Neural-network predictions (not first-principles results)

Task: estimate the ML-DFT-r2SCAN result for Ir$_2$GeSi (Pmn2$_1$, orthorhombic).
Answer: bulk modulus B 203 GPa

Q: What does ML-DFT-r2SCAN give for NpRu$_2$ (Fd$\bar{3}$m, cubic)?
A: The bulk modulus B is 169 GPa.

Task: estimate the ML-DFT-r2SCAN result for Sr$_2$MgAu$_3$Al$_4$ (P$\bar{4}$m2, tetragonal).
Answer: bulk modulus B 70 GPa

Task: estimate the ML-r²SCAN+rVV10 result for Ca$_2$La$_2$Se$_5$ (P$\bar{3}$m1, trigonal).
Answer: bulk modulus B 35.9 GPa

Q: What does ML-DFT-r2SCAN give for Ho$_2$PVO$_6$ (P2$_1$/c, monoclinic)?
A: The bulk modulus B is 184 GPa.

Task: estimate the ML-DFT-r2SCAN result for Zr4Rh3Pt (Pm).
Answer: bulk modulus B 163 GPa

Q: What does ML-DFT-r2SCAN give for Y3TeSe3 (Fm-3m)?
A: The bulk modulus B is 58 GPa.

Q: What does ML-r²SCAN+D4 give for Ce$_3$ScSi$_4$B (Pm, monoclinic)?
A: The bulk modulus B is 79 GPa.

Task: estimate the ML-DFT-r2SCAN result for SrAg$_2$CuF$_6$ (P2$_1$/c, monoclinic).
Answer: bulk modulus B 62 GPa

Q: What does ML-DFT-r2SCAN give for LiCN (Pmmn, orthorhombic)?
A: The bulk modulus B is 23.6 GPa.

Q: What does ML-DFT-r2SCAN give for ScHf$_3$C$_4$ (R$\bar{3}$m, rhombohedral)?
A: The bulk modulus B is 224 GPa.

Task: estimate the ML-DFT-r2SCAN result for Sc$_2$O$_4$AlGe (Amm2, orthorhombic).
Answer: bulk modulus B 135 GPa

Q: What does ML-r²SCAN+U give for Ni$_7$Sn$_4$O$_{15}$ (Pca2$_1$, orthorhombic)?
A: The bulk modulus B is 181 GPa.

Task: estimate the ML-DFT-r2SCAN result for Rh$_4$Zn$_3$Ge (P4/mmm, tetragonal).
Answer: bulk modulus B 206 GPa

Task: estimate the ML-DFT-r2SCAN result for YTaSi$_6$Sn$_4$Pt$_2$ (Pmn2$_1$, orthorhombic).
Answer: bulk modulus B 106 GPa

Task: estimate the ML-DFT-r2SCAN result for Sr$_2$Ga$_3$Al (P$\bar{6}$m2, hexagonal).
Answer: bulk modulus B 46.6 GPa